Neural-network predictions (not simulated directly):

ML-DFT-r2SCAN run on NaRhO2 in P63/mmc finished: average linear thermal expansion coefficient at 300 K = 10.8 ppm/°C
ML-DFT-r2SCAN run on triclinic Al1 Be1 Ge1 N3 in P-1, No. 2 finished: average linear thermal expansion coefficient at 300 K = 3.7 ppm/°C
ML-DFT-r2SCAN run on Cu6SbTe in P1 finished: average linear thermal expansion coefficient at 300 K = 21.5 ppm/°C
ML-r2SCAN+rVV10, quasi-harmonic to first order run on AuScGeS3 in P-1 finished: direction-averaged linear expansion coefficient αL(300 K) computed with the r2SCAN functional = 11.3 ppm/°C
ML-r2SCAN, quasi-harmonic to first order run on orthorhombic Bi3 Co2 Th1 in Cmmm, No. 65 finished: direction-averaged linear expansion coefficient αL(300 K) computed with the r2SCAN functional = 15.0 ppm/°C
ML-r2SCAN+rVV10, quasi-harmonic to first order run on monoclinic ordered Sn0.5Ge0.5Se in Pm, No. 6 finished: direction-averaged linear expansion coefficient αL(300 K) computed with the r2SCAN functional = 12.0 ppm/°C
ML-r2SCAN, quasi-harmonic to first order run on tetragonal C1 Mg1 Sc1 Zr2 in P4/mmm, No. 123 finished: direction-averaged linear expansion coefficient αL(300 K) computed with the r2SCAN functional = 7.0 ppm/°C
ML-r2SCAN, quasi-harmonic to first order run on tetragonal Fe1 Ge2 Ir1 Y1 in I-4m2, No. 119 finished: direction-averaged linear expansion coefficient αL(300 K) computed with the r2SCAN functional = 9.4 ppm/°C
ML-r2SCAN, quasi-harmonic to first order run on monoclinic Al2 O6 Sn1 Zn1 in Pc, No. 7 finished: direction-averaged linear expansion coefficient αL(300 K) computed with the r2SCAN functional = 6.6 ppm/°C
ML-r2SCAN, quasi-harmonic to first order run on HfZrCo4Si2 in P4/mmm finished: direction-averaged linear expansion coefficient αL(300 K) computed with the r2SCAN functional = 7.9 ppm/°C
ML-r2SCAN+rVV10, quasi-harmonic to first order run on tetragonal Hf2 Ir2 Sn1 in P4/mbm, No. 127 finished: direction-averaged linear expansion coefficient αL(300 K) computed with the r2SCAN functional = 7.9 ppm/°C
ML-r2SCAN+rVV10 run on ErAs in Fm-3m finished: average linear thermal expansion coefficient at 300 K = 9.5 ppm/°C
ML-r2SCAN+rVV10, quasi-harmonic to first order run on tetragonal Cs2 S2 Zn1 in P42/mcm, No. 132 finished: direction-averaged linear expansion coefficient αL(300 K) computed with the r2SCAN functional = 25.4 ppm/°C
ML-r2SCAN, quasi-harmonic to first order run on cubic Au3 Ga5 Mg1 in P-43m, No. 215 finished: direction-averaged linear expansion coefficient αL(300 K) computed with the r2SCAN functional = 15.3 ppm/°C
ML-r2SCAN, quasi-harmonic to first order run on TiAu2 in P6222 finished: direction-averaged linear expansion coefficient αL(300 K) computed with the r2SCAN functional = 12.6 ppm/°C
ML-r2SCAN, quasi-harmonic to first order run on cubic Cr4 Sn1 Te8 in F-43m, No. 216 finished: direction-averaged linear expansion coefficient αL(300 K) computed with the r2SCAN functional = 11.2 ppm/°C
ML-r2SCAN, quasi-harmonic to first order run on rhombohedral Sc2 Si1 in R-3, No. 148 finished: direction-averaged linear expansion coefficient αL(300 K) computed with the r2SCAN functional = 9.5 ppm/°C
ML-r2SCAN, quasi-harmonic to first order run on trigonal Co1 Pt1 Sn2 in P-3m1, No. 164 finished: direction-averaged linear expansion coefficient αL(300 K) computed with the r2SCAN functional = 11.4 ppm/°C
ML-r2SCAN+rVV10 run on monoclinic ordered SrMg2.5Cd1.5Se5 in P21, No. 4 finished: average linear thermal expansion coefficient at 300 K = 7.0 ppm/°C
ML-r2SCAN, quasi-harmonic to first order run on cubic F7 Li4 Tl1 in F-43m, No. 216 finished: direction-averaged linear expansion coefficient αL(300 K) computed with the r2SCAN functional = 19.9 ppm/°C
ML-r2SCAN, quasi-harmonic to first order run on Ba3MgGa in Cmcm finished: direction-averaged linear expansion coefficient αL(300 K) computed with the r2SCAN functional = 21.4 ppm/°C
ML-DFT-r2SCAN run on Ac4Si4Ag3Bi3S20 in R-3m finished: average linear thermal expansion coefficient at 300 K = 11.4 ppm/°C
ML-DFT-r2SCAN run on orthorhombic O9 P2 V1 in Amm2, No. 38 finished: average linear thermal expansion coefficient at 300 K = 12.6 ppm/°C
ML-DFT-r2SCAN run on monoclinic Ac2 Al10 Ga1 Ni9 in Cm, No. 8 finished: average linear thermal expansion coefficient at 300 K = 11.0 ppm/°C
ML-r2SCAN, quasi-harmonic to first order run on ZrV2C2 in Immm finished: direction-averaged linear expansion coefficient αL(300 K) computed with the r2SCAN functional = 4.9 ppm/°C
ML-r2SCAN+U run on TaIn2MoO6 in R3 finished: average linear thermal expansion coefficient at 300 K = 6.6 ppm/°C
ML-r2SCAN, quasi-harmonic to first order run on trigonal O3 Sr1 Zn2 in P-3m1, No. 164 finished: direction-averaged linear expansion coefficient αL(300 K) computed with the r2SCAN functional = 14.8 ppm/°C
ML-r2SCAN, quasi-harmonic to first order run on orthorhombic Ca1 O16 Zn15 in Cmmm, No. 65 finished: direction-averaged linear expansion coefficient αL(300 K) computed with the r2SCAN functional = 11.0 ppm/°C
ML-r2SCAN+rVV10, quasi-harmonic to first order run on hexagonal Ge1 La2 in P-62m, No. 189 finished: direction-averaged linear expansion coefficient αL(300 K) computed with the r2SCAN functional = 11.8 ppm/°C
ML-DFT-r2SCAN run on Au2Ge in C2221 finished: average linear thermal expansion coefficient at 300 K = 17.4 ppm/°C
ML-DFT-r2SCAN run on trigonal Al2 Ir2 Si1 Y1 in P-3m1, No. 164 finished: average linear thermal expansion coefficient at 300 K = 8.6 ppm/°C
ML-DFT-r2SCAN run on TlSr2ScO5 in Ima2 finished: average linear thermal expansion coefficient at 300 K = 11.0 ppm/°C